A fitted model's guesses for known or invented materials (not first-principles results):

cubic lutetium monosulfide (100) deposited on trigonal lanthanum oxysulfide (0001), fit 2 by ML-r2SCAN+rVV10 (remark: this method failed a lab check) => work of separation W_sep 1.02 J/m²
CsScH2P2O8 in P21/c, (010)-oriented surface, from the bulk band edges by ML-r²SCAN => ionization energy 7.15 eV
glassy Mg-Si-La-O-N (cation ratio Mg:Si:La = 76:19:5, N/(N+O) = 0.08) by ML-r²SCAN (remark: a learned potential made the glass) => predicted band gap including tail states 3.17 eV
Sr5TiSc4 in C2/m by ML-r²SCAN => predicted band gap Eg 0.00 eV
Bi3Nb2HfB6C3 in P6/mmm by ML-r²SCAN => plasma energy 4.46 eV
SrSi2B2S2O6 in Pbcn by ML-r²SCAN => shear modulus G 44.5 GPa
MoWS4 in P-3m1, arsenic at the sulfur position (As_S) by ML-r2SCAN+rVV10 with HSE06 band edges (remark: further charges may be stable) => acceptor ionization energy (0/1-) 0.07 eV
amorphous Al55Te25Si20 oxide by ML-r2SCAN+rVV10 (remark: a learned potential made the glass) => ρ 3.71 g/cc
glassy Co–Pt–Si–Te (54 at.% Co, 25 at.% Pt, 12 at.% Si and 9 at.% Te) by ML-r²SCAN (remark: a learned potential made the glass) => formation energy -0.08 eV atom⁻¹
monolayer ZrNCl on CoSi2(111) by ML-r2SCAN+rVV10 => work per unit area to rigidly separate the interface 0.27 J/m²
TiZrC2 in R-3m, (10-14)-oriented surface by ML-GGA-PBEsol => work function φ 4.34 eV
antimony(III) selenide in P4/m, selenium-on-antimony antisite (Se_Sb) by ML-HSE (remark: further charges may be stable) => acceptor ionization energy (0/1-) 0.59 eV
Sr4Al8Co3Ni in I422 by ML-r²SCAN => E_form -0.25 eV atom⁻¹
MnCo2Al2B in P63/mmc by ML-r²SCAN => E_form -0.28 eV atom⁻¹
sodium niobium oxide in R-3c, at T = 300 K by ML-r²SCAN => monoisotopic lattice thermal conductivity 3.9 W m⁻¹ K⁻¹
P6/mmm SrPd5(10-10) on Pm-3m TmTl(111) by ML-r2SCAN+rVV10 (remark: this method failed a lab check) => work of separation W_sep 4.15 J/m²